Estimates, from a fitted model

ML-estimated lattice part of the thermal conductivity of the cesium mercury chloride CsHg$_{2}$Cl$_{5}$ (P2$_{1}$/c) is 0.147 W/(m K) at RT.